Surrogate-model predictions

compound  theory  remark  work of separation [J/m²]
film of Tc(10-11) on Ta(110)  ML-estimated r2SCAN+rVV10  -  5.8
P63/mmc Mg(0001) on P4/mmm MnPt(001)  ML-estimated r2SCAN+rVV10  -  2.8
I4/mmm ZrH2(101) on I4/mmm Hf3Te2(001)  ML-estimated r2SCAN+rVV10  -  0.6
film of HgCdO2(100) on AuBr(001)  ML-estimated r2SCAN+rVV10  -  0.3
film of CoCr2O4(100) on SrS2(112)  ML-estimated r2SCAN+rVV10  -  1.7
P4/nmm TaMoN(001) on Pm-3m TaIr3(110)  ML-estimated r2SCAN+rVV10  -  3
film of cubic TaN(100) on ScGe(001)  ML-estimated r2SCAN+rVV10  -  1.9
film of LaSe(100) on HgI2(001)  ML-estimated r2SCAN+rVV10  this method failed a lab check: work of separation  0.8
Pm-3n V3Ge(100) on Pnma NiSi(001)  ML-estimated r2SCAN+rVV10  -  3.5
film of hexagonal NbN(10-11) on CoB(110)  ML-estimated r2SCAN+rVV10  -  4.4
film of YPd3(110) on ZnGa2Te4(100)  ML-estimated r2SCAN+rVV10  this method failed a lab check: work of separation  1.8
film of AlB2-type YSi2(11-20) on YGe(010)  ML-estimated r2SCAN+rVV10  -  1.6
I4/mmm In(110) on P-3m1 CaMg2Bi2(0001)  ML-estimated r2SCAN+rVV10  this method failed a lab check: work of separation  0.7
film of AlInAs2(100) [zincblende (110)] on GaSb(100)  ML-estimated r2SCAN+rVV10  -  1.1
P-6m2 MoC(11-20) on P3121 GaAsO4(0001)  ML-estimated r2SCAN+rVV10  this method failed a lab check: work of separation  2.3
Pm-3m LaZn(111) on Im-3m Li(100)  ML-estimated r2SCAN+rVV10  -  1.3
film of KI(100) on BaSiF6(10-10)  ML-estimated r2SCAN+rVV10  -  0.3
film of Nb(110) on InTe(110)  ML-estimated r2SCAN+rVV10  -  2.3
film of Ti4O5(100) on Tl(10-10)  ML-estimated r2SCAN+rVV10  -  1.1
film of YB4(001) on Ba3SiO5(001)  ML-estimated r2SCAN+rVV10  this method failed a lab check: work of separation  2.2
film of NbP(103) on Ti2GaN(0001)  ML-estimated r2SCAN+rVV10  -  4.4
film of Ru(0001) on B13C2(0001)  ML-estimated r2SCAN+rVV10  -  3.9
film of NiAl(110) on V-terminated V3Si(001) (A15 type)  ML-estimated r2SCAN+rVV10  this method has passed no lab check, and failed one on pairs that react  3.2
film of RhSi(100) on triclinic HfZrO4(001) [baddeleyite (001)]  ML-estimated r2SCAN+rVV10  this method failed a lab check: work of separation  1.2